compound & method & density [g/cm³] \\
\hline
amorphous Mg0.52Si0.28Sc0.2O1.38 & an ML model of a learned potential & 3.03 \\
amorphous As74Al26 oxynitride with 9% N & an ML model of a learned potential & 3.53 \\
amorphous Al8Ga17S19Te56 & an ML model of a learned potential & 4.86 \\
amorphous Si0.66Ti0.34O2 & an ML model of a learned potential & 2.61 \\
amorphous Si0.67Sc0.23Ca0.1O1.785 & an ML model of a learned potential & 2.63 \\
amorphous Si47Sc34Al19 oxide & an ML model of a learned potential & 2.80 \\
amorphous As12Ge22Se43Te23 & an ML model of a learned potential & 4.50 \\
amorphous Si0.49Ti0.39Al0.12OxNy (N/(N+O) = 0.24) & an ML model of a learned potential & 3.13 \\
amorphous Al0.65Si0.35OxNy (N/(N+O) = 0.19) & an ML model of a learned potential & 2.79 \\
amorphous La38Y37Te15Ti10 oxide & an ML model of a learned potential & 5.31 \\
amorphous S46Sb22Se32 & an ML model of a learned potential & 3.92 \\
amorphous As8Sb33Si22Te37 & an ML model of a learned potential & 5.18 \\
amorphous Al0.5B0.31Ti0.19O1.595 & an ML model of a learned potential & 2.94 \\
amorphous Si0.46Ti0.42La0.12OxNy (N/(N+O) = 0.05) & an ML model of a learned potential & 3.55 \\
amorphous Sb23Se28Te49 & an ML model of a learned potential & 5.64 \\
amorphous Ga8Ge19S65Si8 & an ML model of a learned potential & 2.48 \\